| Compound | Space group | Theory | Interband contribution to ε2 at 1 eV |
|---|---|---|---|
| DyMg₂Rh₃ | I4/mmm, No. 139 | ML-DFT (r2SCAN) | 26.7 |
| Ba₅SnI₄ | I4/m, No. 87 | ML-r2SCAN+rVV10 | 2.17 |
| Tm3Ni6Zn2 | Im-3m | ML-DFT (r2SCAN) | 36.8 |
| In₁₁W₅O₂₃ | Ia3̄d, No. 230 | ML-DFT (r2SCAN) | 2.14 |
| ScTaGaSi₅ | I2₁2₁2₁, No. 24 | ML-DFT (r2SCAN) | 26.7 |
| Sr₂MgSbAs | P4/mmm, No. 123 | ML-DFT (r2SCAN) | 1.52 |
| Ca₂ScCu₃As₃P | Cmc2₁, No. 36 | ML-r2SCAN+rVV10 | 8.1 |
| CaCrGa | P4/nmm, No. 129 | ML-DFT (r2SCAN) | 19.3 |
| NbPtGa₂ | P4/mmm, No. 123 | ML-DFT (r2SCAN) | 27.4 |
| In₃PdZn₄ | P4/mmm, No. 123 | ML-DFT (r2SCAN) | 52.9 |
| Y2TiCuSi3Rh3 | P4/nmm | ML-DFT (r2SCAN) | 34.3 |
| Au8Zn2Si | C2/m | ML-DFT (r2SCAN) | 52.2 |
| BaCu₃Pd | Pm3̄m, No. 221 | ML-DFT (r2SCAN) | 11.5 |
| La₆CoPt₂ | P6̄2m, No. 189 | ML-DFT (r2SCAN) | 47.6 |
| O₆NiPt | Pm3̄, No. 200 | ML-DFT (r2SCAN) | 15.5 |
| Sc₆BO₃S₂ | C2/m, No. 12 | ML-DFT (r2SCAN) | 10.5 |